Estimated by a model fitted to DFT

Pnma Cr3C(001) on C2/m TaAs2(20-1) / ML-estimated r²SCAN+rVV10 / work of separation 4.04 J/m²
B1 LaBi(100)/monoclinic ZnSiO3(110) junction / ML-estimated r²SCAN+rVV10 (remark: this method failed a lab check: work of separation) / work of separation 1.15 J/m²
hexagonal MnAs(10-10)/cubic ZnS(100) junction / ML-estimated r²SCAN+rVV10 (remark: this method failed a lab check: work of separation) / work of separation 0.75 J/m²
cubic TiRu(110)/cubic HfW2(110) junction / ML-estimated r²SCAN+rVV10 / work of separation 5.15 J/m²
P63/mmc TaS2(0001) on I4/mmm NbPd3(001) / ML-estimated r²SCAN+rVV10 / work of separation 2.46 J/m²
hexagonal Co(0001)/tetragonal ZnGeP2(110) junction / ML-estimated r²SCAN+rVV10 (remark: this method failed a lab check: work of separation) / work of separation 2.72 J/m²
rhombohedral B6P(01-12)/hexagonal Sc2O2S(0001) junction / ML-estimated r²SCAN+rVV10 / work of separation 1.84 J/m²
hexagonal Ta2AlC(0001)/monoclinic Nb6C5(11-1) junction / ML-estimated r²SCAN+rVV10 / work of separation 4.24 J/m²
tetragonal TaO2(100)/CuAu-type NbIr(101) junction / ML-estimated r²SCAN+rVV10 / work of separation 3.44 J/m²
trigonal CaCd2Sb2(01-11)/tetragonal MgH2(110) junction / ML-estimated r²SCAN+rVV10 / work of separation 0.36 J/m²
tetragonal Mo3B2(100)/B1 LiF(100) junction / ML-estimated r²SCAN+rVV10 (remark: this method failed a lab check: work of separation) / work of separation 0.9 J/m²
cubic TaC(100)/W5Si3-type V5Si3(100) junction / ML-estimated r²SCAN+rVV10 / work of separation 3.26 J/m²
cubic FeCo(110)/wurtzite-stannite Cu2HgSiS4(010) junction / ML-estimated r²SCAN+rVV10 (remark: this method failed a lab check: work of separation) / work of separation 1.96 J/m²
Pm-3m YPt3(100) on F-43m GaSb(100) / ML-estimated r²SCAN+rVV10 (remark: this method failed a lab check: work of separation) / work of separation 2.89 J/m²
body-centered cubic Ta(110)/cubic NaCl(110) junction / ML-estimated r²SCAN+rVV10 (remark: this method failed a lab check: work of separation) / work of separation 0.58 J/m²
β-Ta2N(11-2-1)/hexagonal Be(10-10) junction / ML-estimated r²SCAN+rVV10 / work of separation 3.72 J/m²
CsCl-type YAg(110)/hexagonal Ta5N6(10-10) junction / ML-estimated r²SCAN+rVV10 / work of separation 3.3 J/m²
hexagonal LaZn5(10-10)/tetragonal CoSn2(100) junction / ML-estimated r²SCAN+rVV10 / work of separation 2.23 J/m²
hexagonal Mg(10-11)/CrB-type TaB(001) junction / ML-estimated r²SCAN+rVV10 / work of separation 2.6 J/m²
cubic TlBr(110)/orthorhombic P(010) junction / ML-estimated r²SCAN+rVV10 / work of separation 0.34 J/m²
kesterite-type Cu2ZnSnS4(100)/rhombohedral La4Ti3O12(10-14) junction / ML-estimated r²SCAN+rVV10 / work of separation 1.4 J/m²
hexagonal Hf(10-10)/PbFCl-type LaSF(001) junction / ML-estimated r²SCAN+rVV10 (remark: this method failed a lab check: work of separation) / work of separation 1.84 J/m²
tetragonal Pd4S(100)/tetragonal HfH2(112) junction / ML-estimated r²SCAN+rVV10 / work of separation 3.94 J/m²
tetragonal Zr2Ni(101)/chalcopyrite CaGeN2(110) junction / ML-estimated r²SCAN+rVV10 (remark: this method failed a lab check: work of separation) / work of separation 2.93 J/m²